Predictions of a model fitted to DFT (not calculations):

When amorphous Sr55Si34Al11 oxide is calculated with an ML model of a learned potential, the mass density is 3.73 g/cm³.